Estimates for ideal, clean interfaces

At the estimated r²SCAN+rVV10 level, tetragonal pentavanadium trisilicide (101)/fcc aluminum(110) shows a work per unit area to separate the interface into two free surfaces of 3.3 J/m2.

According to estimated r²SCAN+rVV10, cubic niobium-tin(100)/cubic gallium arsenide (110) (remark: this method failed a lab check: work of separation) has a work per unit area to separate the interface into two free surfaces of 2.18 J/m2.